Values estimated by a neural network for known or invented materials (not first-principles results):

- monolayer GeSe on Zn(10-10): ML-r²SCAN+rVV10 with HSE06 band edges (remark: this method failed a lab check) electron injection barrier 0.85 eV
- Na₂₄H₃₂PtRh₇ (Cmcm): ML-r2SCAN (remark: without LO-TO splitting) ω_max(Γ) 2034 1/cm